ThRb2F6 (space group No. 189) by ML-DFT-r2SCAN → static relative permittivity 7.8